ML estimates for materials that may not exist (not calculations):

We ran an ML model of the study of adsorption in HSE06 (starting from r²SCAN+rVV10's structures) on the (103) surface of Y4MgZn5 (P4/mmm) and found that its sulfur adsorption energy calculated with the HSE06 hybrid functional is -3.21 eV.

When the (1 0 0) surface of monoclinic Ti₈C₃O₂ (C2/m) is calculated with ML-BEEF-vdW, on RPBE's structures, the BEEF-vdW oxygen adsorption energy E_ads is -3.50 eV.

We ran ML-RPBE on the (1 1 0) surface of cubic Cr₂NiSe₄ (Fd-3m) and found that its RPBE-calculated chlorine adsorption energy ΔE_Cl* is -0.49 eV.

We ran an ML model of the study of adsorption in HSE06+D4 (starting from r²SCAN's structures) on the (1 1 0) surface of tetragonal In₆Mn₆Y₉Ge₉C₄ (P4mm) and found that its adsorption energy ΔE_O calculated with HSE06+D4 is -1.76 eV.

We ran ML-RPBE on the (111) surface of Pb2IrO6 (Pmma) and found that its RPBE-calculated oxygen adsorption energy ΔE_O* is 2.87 eV.

When the (1 1 1) surface of tetragonal Pt₃BaP (P4/nmm) is calculated with ML-DFT (r2SCAN), the r²SCAN adsorption energy of NH₃ is -0.95 eV.

We ran an ML model of the study of adsorption in HSE06 (starting from r²SCAN's structures) on the (1 1 1) surface of cubic Pt₉Ti₆Zr₅ (Pm-3m) and found that its ΔE_ads(CO) at the HSE06 level is -2.63 eV.

We ran an ML model of the study of adsorption in HSE06 (starting from r²SCAN's structures) on the (511) surface of NbMoCr4 (F-43m) and found that its hydrogen adsorption energy calculated with the HSE06 hybrid functional is -1.20 eV.

We ran ML-RPBE on the (111) surface of Y2IrAg (Fm-3m) and found that its RPBE-calculated nitrogen adsorption energy ΔE_N* is -0.96 eV.

When the (1 1 -1) surface of monoclinic Zr₃Sc₂YN₆ (C2/m) is calculated with ML-RPBE, the RPBE-calculated adsorption energy E_ads for CO is -0.81 eV.

We ran ML-RPBE on the (0 0 1) surface of orthorhombic Pd₆Ni₅Si (Immm) and found that its RPBE-calculated oxygen adsorption energy ΔE_O* is 0.66 eV.

We ran ML-RPBE on the (11-20) surface of hexagonal InZr₃Sc₃ (P6₃/m) and found that its RPBE-calculated hydrogen adsorption energy ΔE_H* is -0.96 eV.

We ran an ML model of the study of adsorption in HSE06+D4 (starting from r²SCAN's structures) on the (01-12) surface of rhombohedral ZnMg₃O₄ (R-3m) and found that its adsorption energy ΔE_F calculated with HSE06+D4 is 0.58 eV.

We ran an ML model of the study of adsorption in HSE06 (starting from r²SCAN's structures) on the (0 1 0) surface of orthorhombic Cu₂TaTe₂ (Pnma) and found that its ΔE_ads(HCOO) at the HSE06 level is -0.72 eV.

When the (11-20) surface of Gd8TaAl7ZnHg7 (P63/mmc) is calculated with ML-DFT (r2SCAN), the r²SCAN adsorption energy of OH is -2.33 eV.

We ran ML-DFT (r2SCAN) on the (11-21) surface of BaNiZn (P-62m) and found that its r²SCAN adsorption energy of H₂O is -0.70 eV.

We ran an ML model of the study of adsorption in HSE06 (starting from r²SCAN's structures) on the (1 0 0) surface of monoclinic GeB₁₆Mo₂W₉ (P2₁) and found that its nitrogen adsorption energy calculated with the HSE06 hybrid functional is -0.61 eV.

We ran an ML model of the study of adsorption in HSE06+D4 (starting from r²SCAN+rVV10's structures) on the (010) surface of CaMg2Se (Cmcm) and found that its adsorption energy ΔE_H calculated with HSE06+D4 is -0.31 eV.

When the (11-20) surface of rhombohedral Al₄CdSb₄S (R3m) is calculated with an ML model of the study of adsorption in HSE06 (starting from r²SCAN's structures), the ΔE_ads(OH) at the HSE06 level is -0.45 eV.

We ran ML-RPBE on the (10-11) surface of LuOsPd (P63/mmc) and found that its RPBE-calculated oxygen adsorption energy ΔE_O* is -1.42 eV.

We ran ML-DFT (r2SCAN) on the (100) surface of Hf3ZrN4 (P2/c) and found that its r²SCAN ΔE_ads(F) is -2.84 eV.

When the (114) surface of MgAl6Zn (I4mm) is calculated with ML-RPBE, the RPBE-calculated carbon adsorption energy ΔE_C* is 2.66 eV.

When the (1 0 0) surface of cubic WMnRu₂O₆ (Fm-3m) is calculated with ML-BEEF-vdW, on RPBE's structures, the BEEF-vdW hydrogen adsorption energy E_ads is -0.31 eV.

We ran an ML model of the study of adsorption in HSE06+D4 (starting from r²SCAN's structures) on the (0 1 0) surface of orthorhombic Cu₃Ac₂ (Cmcm) and found that its adsorption energy ΔE_S calculated with HSE06+D4 is -3.09 eV.

We ran an ML model of the study of adsorption in HSE06+D4 (starting from r²SCAN's structures) on the (1 1 0) surface of orthorhombic Y₄Te₃S₃ (Pmc2₁) and found that its E_ads of CO (HSE06+D4) is -0.75 eV.

We ran ML-RPBE on the (0 0 1) surface of tetragonal Cu₂CsSb (P42₁2) and found that its RPBE-calculated adsorption energy E_ads for CH₃ is 1.22 eV.

When the (130) surface of PdNiSi (Pmc21) is calculated with ML-RPBE, the RPBE-calculated sulfur adsorption energy ΔE_S* is -1.18 eV.

We ran an ML model of the study of adsorption in HSE06 (starting from r²SCAN's structures) on the (001) surface of Ni3Sn (Pmmn) and found that its nitrogen adsorption energy calculated with the HSE06 hybrid functional is 0.24 eV.

We ran ML-DFT (r2SCAN) on the (0001) surface of rhombohedral Ru₂Os₂Mo (R-3m) and found that its r²SCAN adsorption energy of CH₃ is 0.38 eV.

When the (1 0 0) surface of cubic RuNiAs (F-43m) is calculated with ML-DFT (r2SCAN), the r²SCAN adsorption energy of H₂O is -0.50 eV.

We ran ML-DFT (r2SCAN) on the (0 0 1) surface of orthorhombic Sc₂Se₃ (Fddd) and found that its r²SCAN ΔE_ads(H) is 0.72 eV.

We ran an ML model of the study of adsorption in HSE06 (starting from r²SCAN's structures) on the (1 1 1) surface of cubic SmS₄Ag (F-43m) and found that its sulfur adsorption energy calculated with the HSE06 hybrid functional is 0.33 eV.